1. Ho deposited on GaP(001): ML-r²SCAN with HSE06 band edges (remark: this method failed a lab check; 4f levels left out) electron barrier height 0.8 eV
2. VNi2Ga deposited on Ge(001): ML-r²SCAN with HSE06 band edges (remark: this method failed a lab check) electron barrier height 0.5 eV
3. Ta2AlC deposited on β-Ga2O3(-201): ML-r²SCAN with HSE06 band edges (remark: this method failed a lab check) electron barrier height -0.3 eV
4. YIn deposited on N-terminated diamond(110): ML-r²SCAN with HSE06 band edges (remark: this method failed a lab check) electron barrier height 2.7 eV
5. Mg2La deposited on 6H-SiC(000-1): ML-r²SCAN with HSE06 band edges (remark: this method failed a lab check) electron barrier height 1.4 eV
6. HfPt3 deposited on AlN(10-10): ML-r²SCAN with HSE06 band edges (remark: this method failed a lab check) electron barrier height 3.0 eV
7. V3Si on 4H-SiC(0001): ML-r²SCAN with HSE06 band edges (remark: this method failed a lab check) electron barrier height 0.9 eV
8. Er5Ga3 on c-BN(110): ML-r²SCAN with HSE06 band edges (remark: this method failed a lab check; 4f levels left out) electron barrier height 2.7 eV
9. VZn3 deposited on 4H-SiC(000-1): ML-r²SCAN with HSE06 band edges (remark: this method failed a lab check) electron barrier height 1.7 eV
10. CoSi deposited on AlGaN2(0001): ML-r²SCAN with HSE06 band edges (remark: this method failed a lab check) electron barrier height 1.7 eV
11. CaMg2 deposited on Si(001): ML-r²SCAN with HSE06 band edges (remark: this method failed a lab check) electron barrier height 0.2 eV
12. Lu5Si3 on Si(001), with segregated Au: ML-r²SCAN with HSE06 band edges (remark: this method failed a lab check) electron barrier height 0.2 eV
13. PdBi2 deposited on Si(110): ML-r²SCAN with HSE06 band edges (remark: this method failed a lab check) electron barrier height 0.6 eV
14. Ir2Si deposited on BeTe(001): ML-r²SCAN with HSE06 band edges (remark: this method failed a lab check) electron barrier height 2.0 eV
15. LaZn5 on c-BN(001): ML-r²SCAN with HSE06 band edges (remark: this method failed a lab check) electron barrier height 3.3 eV
16. RhPb2 deposited on AlSb(001): ML-r²SCAN with HSE06 band edges (remark: this method failed a lab check) electron barrier height 1.0 eV
17. TiFe deposited on Si(111): ML-r²SCAN with HSE06 band edges (remark: this method failed a lab check) electron barrier height 0.3 eV
18. Mo8P5 deposited on c-BN(001): ML-r²SCAN with HSE06 band edges (remark: this method failed a lab check) electron barrier height 3.3 eV
19. HfRh3 deposited on AlGaN2(0001): ML-r²SCAN with HSE06 band edges (remark: this method failed a lab check) electron barrier height 2.1 eV
20. Mg2Y deposited on AlGaN2(000-1): ML-r²SCAN with HSE06 band edges (remark: this method failed a lab check) electron barrier height 1.6 eV
21. Zr3Cu4Si2 deposited on SiGe(001): ML-r²SCAN with HSE06 band edges (remark: this method failed a lab check) electron barrier height 0.5 eV
22. Pt3Pb on diamond(001): ML-r²SCAN with HSE06 band edges (remark: this method failed a lab check) electron barrier height 4.3 eV
23. Pd2Si deposited on InGaP2(001): ML-r²SCAN with HSE06 band edges (remark: this method failed a lab check) electron barrier height 1.0 eV
24. TiPt8 on In2AsP(001): ML-r²SCAN with HSE06 band edges (remark: this method failed a lab check) electron barrier height 0.1 eV
25. Lu5Si3 deposited on O-terminated diamond(001): ML-r²SCAN with HSE06 band edges (remark: this method failed a lab check) electron barrier height 3.4 eV
26. ReO3 deposited on InP(110): ML-r²SCAN with HSE06 band edges (remark: this method failed a lab check) electron barrier height 0.5 eV
27. Nb3In deposited on AlN(10-10): ML-r²SCAN with HSE06 band edges (remark: this method failed a lab check) electron barrier height 2.6 eV
28. NiGa on Si(110), with segregated B: ML-r²SCAN with HSE06 band edges (remark: this method failed a lab check) electron barrier height 0.7 eV
29. YNi on InAs(001): ML-r²SCAN with HSE06 band edges (remark: this method failed a lab check) electron barrier height -0.6 eV
30. Mo3Ge deposited on ZnSe(001): ML-r²SCAN with HSE06 band edges (remark: this method failed a lab check) electron barrier height 1.2 eV
31. YRh deposited on GaSb(001): ML-r²SCAN with HSE06 band edges (remark: this method failed a lab check) electron barrier height 0.1 eV
32. TaSn2 deposited on GaN(0001): ML-r²SCAN with HSE06 band edges (remark: this method failed a lab check) electron barrier height 0.5 eV